README: all listed values are machine-learned estimates of what the stated method would give and should not be cited as calculations or measurements. Some random noise has been added.

If you need the segregation energy (dopant energy at the best interface site minus that inside the semiconductor) for an extra Pt atom between lattice sites at the buried interface of Yb (fcc)-covered Ge(111) (remark: an idealized interface), ML-estimated r2SCAN gives about -3.06 eV.
The ML-estimated r2SCAN result for the segregation energy of one Te atom in place of a host Si atom at an interface site in the LaGa2/Si(001) stack (remark: an idealized interface) is -1.8 eV.
ML-estimated r2SCAN puts the interface segregation energy for an interstitial C atom at the junction of amorphous Y0.8Ta0.2O1.7 and SiGe3(001) (remark: an idealized interface; a learned potential made the glass) at -0.1 eV.
Next is a substitutional Zn atom at the interface between CaGe (CrB type) and Si(110) (remark: an idealized interface), where ML-estimated r2SCAN puts the segregation energy (final minus initial energy as the dopant leaves the semiconductor interior for the best interface site) at about -1.9 eV.
With ML-estimated r2SCAN, the energy of segregation (dopant at the optimal interface site minus dopant in the semiconductor) for interstitial Ag at the buried interface of LaZn-covered Si(001) (remark: an idealized interface) is -2.4 eV.
Checked the ML-estimated r2SCAN solute segregation energy (energy with the dopant at its preferred interface site less that with it in the semiconductor) for Ti at an interstitial site at the junction of Ga (α-gallium) and Ge(001) (remark: an idealized interface) and got about -2.2 eV.
[ML-estimated r2SCAN] The segregation energy per dopant atom for an interstitial Zr atom at the interface of Si(111) with an overlayer of RhGa (relaxed from COD 1540930) (remark: an idealized interface) is -3.0 eV.
The entry for one Pd atom in an interstitial position at the Rh/Si(111) interface (remark: an idealized interface) records the ML-estimated r2SCAN energy of segregation (dopant at the optimal interface site minus dopant in the semiconductor) as -1.4 eV.
For the dopant segregation energy (best interface site relative to the semiconductor interior, negative if the interface is preferred) for the vanadium interstitial at the interface that Si(001) forms with Y (remark: an idealized interface), the ML-estimated r2SCAN value is -1.3 eV.
[ML-estimated r2SCAN] The segregation energy for the Os/Si(110) heterointerface hosting a single Au interstitial (remark: an idealized interface) is -2.4 eV.
The ML-estimated r2SCAN result for the segregation energy (energy change on moving the dopant from inside the semiconductor to its most stable interface site) of a substitutional Zn atom at the buried interface of Rh (fcc)-covered SiGe(001) (remark: an idealized interface) is -1.2 eV.
The ML-estimated r2SCAN result for the segregation energy (final minus initial energy as the dopant leaves the semiconductor interior for the best interface site) of substitutional Ga on the Si site at the Si(001) face beneath a layer of CaPb3 (remark: an idealized interface) is about -0.8 eV.
Here the segregation energy (minimum dopant energy over interface sites minus its energy within the semiconductor) for an extra H atom between lattice sites in the interfacial region of Nb3Sn (relaxed from COD 1523423)/Si(001) (remark: an idealized interface) is given by ML-estimated r2SCAN as -1.3 eV.
At the ML-estimated r2SCAN level, the segregation energy (dopant energy at the best interface site minus that inside the semiconductor) for Sb on the Ge sublattice at the Sc5Si3 (Mn5Si3 type)/Ge(001) interface (remark: an idealized interface) is -1.6 eV.
As for Zn on the Si sublattice located at the Si(110)/Ni2Ge boundary (remark: an idealized interface), the bulk-to-interface transfer energy (dopant energy at the best interface site minus that in the semiconductor) with ML-estimated r2SCAN comes out at about -1.7 eV.
Next is one Se atom in place of a host Ge atom at the plane of contact between Cd and Ge(001) (remark: an idealized interface), where ML-estimated r2SCAN puts the segregation energy per dopant atom at -2.22 eV.
Here the segregation energy (final minus initial energy as the dopant leaves the semiconductor interior for the best interface site) for the Be5Au/Si(110) heterointerface hosting interstitial Mo (remark: an idealized interface) is given by ML-estimated r2SCAN as -1.0 eV.
